Formula; Space group; System; Method; Remark; Result
Fe8C4Cl; C2/m, no. 12; -; ML-r²SCAN; -; R at the reflectance dip 43.3 %
La3MnScS7; P63, no. 173; absolute temperature 300 K; ML-r²SCAN; -; percentage contribution of tunneling to thermal conductivity 16.3
FrLiCO3; P21/c, no. 14; Mo dopant on a Fr site (Mo_Fr), in the growth limit that most favours this defect; ML-r²SCAN with HSE06 band edges; further charges may be stable; formation energy at the VBM for charge state -1 8.52 eV
Na2Hf(OH)6; P-3, no. 147; -; ML-r²SCAN+rVV10 shifted to the HSE06 gap; -; refractive index for 589 nm light polarised normal to the c axis 1.63